formula & method & minimum distance across the interface d$_{min}$ [Å] \\
\hline
cubic YNiBi(110)/cubic AlN(110) interface, fit 2 & ML-r2SCAN+rVV10 & 2.08 \\
tetragonal Ga$_2$AsP(100) [zincblende (110)]/hexagonal MoSe$_2$(0001) interface & ML-r2SCAN+rVV10 & 3.41 \\
orthorhombic Co$_2$Si(001)/tetragonal AgGaSe$_2$(101) interface & ML-r2SCAN+rVV10 & 2.27 \\
orthorhombic MgSiN$_2$(120)/trigonal Sc$_2$C(0001) interface & ML-r2SCAN+rVV10 & 2.19 \\